Rough figures, taken from calculations and perturbed at random.

Within the approximate HSE approximation, the binding energy E_b (isolated defects minus complex) for E_F at the CBM for Be on Ga's site next to F on N's site in wurtzite GaN (P63mc) takes the value 1.31 eV.
Note that the approximate HSE binding energy E_b (isolated defects minus complex) for S_C⁰ + V_C²⁻ → (S_C-V_C)²⁻ for the S–vacancy pair (V_C–S_C) in diamond (carbon) is 10.0 eV.
For the vacancy–Li complex (V_Be–Li_Be) in wurtzite beryllium monoxide (P63mc) (remark: Li_Be–v_Be can rearrange into a lower defect), the binding energy E_b (isolated defects minus complex) for Li_Be⁻ + V_Be²⁻ → (Li_Be-V_Be)³⁻ at the approximate r²SCAN level of theory is -1.1 eV.
The binding energy E_b (isolated defects minus complex) for As_Ge⁻ + V_O⁰ → (As_Ge-V_O)⁻ obtained with approximate r²SCAN for the vacancy–As complex (V_O–As_Ge) in rutile germanium(IV) oxide (P42/mnm) is about 1.50 eV.
Q: What is the approximate r²SCAN binding energy E_b (isolated defects minus complex) for H_i⁺ + H_i⁺ → (H_i-H_i)²⁺ for the H–H complex (H_i–H_i) in hexagonal germanium(IV) oxide? A: about -0.57 eV.
Result for the O–C complex (O_i–C_Al) in α-aluminum(III) oxide (R-3c), approximate r²SCAN level, binding energy E_b (isolated defects minus complex) for C_Al⁻ + O_i²⁻ → (C_Al-O_i)³⁻: 2.45 eV.
In this work, the binding energy E_b (isolated defects minus complex) for N_O⁻ + Ta_Hf⁰ → (N_O-Ta_Hf)⁻ for the Ta–N complex (Ta_Hf–N_O) in ordered Hf0.5Zr0.5O2 (Pc, an ordered alloy) at the approximate r²SCAN level is 0.46 eV.
Method: approximate HSE; property: binding energy E_b (isolated defects minus complex) for Al_Sn⁻ + In_Sn⁻ → (Al_Sn-In_Sn)²⁻; structure: the In–Al complex (In_Sn–Al_Sn) in rutile tin(IV) oxide; value: about -0.08 eV.
This section concerns the vacancy–Ti complex (V_Si–Ti_Si) in β-trisilicon tetranitride (P63/m) (remark: the host may rearrange around Ti_Si–v_Si(-1); Ti_Si–v_Si can rearrange into a lower defect; v_Si can rearrange into a lower defect), whose binding energy E_b (isolated defects minus complex) for Ti_Si⁰ + V_Si⁻ → (Ti_Si-V_Si)⁻ in approximate PBE0 is about 0.4 eV.
